ML-r²SCAN predicts that Rb₃MgF₆ (space group I4/m) has an ω_p of 0.57 eV. ML-r²SCAN predicts that BaHf₂N₃ (space group P6₃/mmc) has an ω_p of 4.05 eV. ML-r²SCAN predicts that Ge3Al (space group I4/mmm) has an ω_p of 6.22 eV. ML-r2SCAN+U predicts that RaLaFe₂O₆ (space group P4/mmm) has an ω_p of 2.56 eV. ML-r²SCAN predicts that Y2FePd4Au4 (space group P4/mmm) has an ω_p of 3.33 eV. ML-r²SCAN gives CrZnNi14 (space group Amm2) an ω_p of 3.82 eV. ML-r²SCAN gives V₆Mn₅Ge (space group Immm) an ω_p of 3.41 eV. ML-r²SCAN predicts that LaScPd₂Ga₂ (space group P3̄m1) has an ω_p of 4.20 eV. ML-r²SCAN gives Ca₂RuIn (space group P4/mmm) an ω_p of 4.99 eV. ML-r²SCAN gives Zr3PN (space group Cmcm) an ω_p of 2.96 eV. ML-r²SCAN predicts that La₂Mg₄CoPd (space group Amm2) has an ω_p of 2.56 eV. ML-r²SCAN predicts that Ca₇Zr₁₂TiZn₃Cd₁₄ (space group P4mm) has an ω_p of 2.30 eV. ML-r²SCAN predicts that SrPdSn (space group P6̄2m) has an ω_p of 3.60 eV. ML-r2SCAN+U gives NiRh2IrO8 (space group Cmmm) an ω_p of 1.84 eV. ML-r²SCAN gives Co₂Mo₅Ir₅Ru₃ (space group P1̄) an ω_p of 3.36 eV. ML-r²SCAN predicts that NbAuIn₂ (space group P4/mmm) has an ω_p of 4.34 eV. ML-r²SCAN predicts that Hf6MnGa2 (space group P-62m) has an ω_p of 2.82 eV. ML-r²SCAN predicts that CrPa₄O₁₀ (space group P1̄) has an ω_p of 0.77 eV. ML-r²SCAN predicts that YZnAl (space group R3̄) has an ω_p of 2.70 eV. ML-r²SCAN gives Al₅GaSn₂ (space group Pbam) an ω_p of 9.21 eV. ML-r²SCAN predicts that Ga3FePt8Rh20 (space group I-4m2) has an ω_p of 3.32 eV. ML-r²SCAN predicts that La₂PtO₅ (space group I4/mcm) has an ω_p of 1.29 eV. ML-r²SCAN predicts that Zr₁₂As₁₃ (space group P3̄m1) has an ω_p of 2.93 eV. ML-r²SCAN predicts that BiAg6S6 (space group Cm) has an ω_p of 2.01 eV.